ML estimates for possibly hypothetical materials.

double-layer HfS2 by ML-r²SCAN+rVV10 (remark: this method failed a lab check) => work of separation 0.273 J/m²
Ni3Ga [I4/mmm, #139] by ML-r²SCAN => formation energy -0.26 eV/atom
Ca6TaO8 [Fm-3m, #225], paired Ca-on-Ta and Ta-on-Ca antisites, charge: 0 by ML-r²SCAN => defect formation energy E_form of a closely spaced antisite pair 2.39 eV
KTl2PbCl5(010) slab [Cmc2_1, #36] by ML-r²SCAN+rVV10 => γ_surf 0.24 J/m²